Ge–As–Sb–Se glass (10 at.% Ge, 5 at.% As, 17 at.% Sb and 68 at.% Se) by ML-r²SCAN+D3 (remark: a learned potential made the glass) -> per-atom formation energy -0.13 eV/atom
amorphous Ti53Si47 oxynitride with 33% N by ML-r2SCAN (remark: a learned potential made the glass) -> per-atom formation energy -2.26 eV/atom